Machine-learning estimates, not calculations

Compound  Theory  Work per unit area to separate the interface into two free surfaces [J/m2]
WB2 (10-12) on SrSn (010)  estimated r2SCAN+rVV10  1.6